amorphous Al57Si37La6 oxynitride with 28% N; ML-r2SCAN+rVV10 (remark: a learned potential made the glass); gravimetric density: 3.24 g/cm3
LiY2SbO6 (P2_1/c, no. 14), lithium vacancy diffusion, ion charge: 3, path: the easiest; ML-HSE06 on a learned potential's paths; migration barrier Em: 0.98 eV